Estimated by a model fitted to DFT

We ran ML-predicted r2SCAN+rVV10 on Cmc21 HfGeTe4(010) on Cmc21 ZrGeTe4(010) and found that its work of separation is 0.35 J/m^2.

We ran ML-predicted r2SCAN+rVV10 on Pm-3m HoTl (111) covered by I4/mcm Zr2Ni (110) and found that its work of separation is 3.12 J/m^2.

When Pnma BaH2 (100) covered by Fd-3m LiGa (111) is calculated with ML-predicted r2SCAN+rVV10 (remark: this method failed a lab check: work of separation), the work of separation is 0.87 J/m^2.

We ran ML-predicted r2SCAN+rVV10 on Mo(110) on BN(0001) (layered boron nitride structure) (remark: this method failed its lab check) and found that its work of separation is 1.04 J/m^2.